Surrogate-model predictions

Task: estimate the estimated HSE06 result for Al on the In site paired with an extra, interstitial Ni atom in bixbyite In2O3 [Ia-3].
Answer: binding energy of the neutral pair 0.35 eV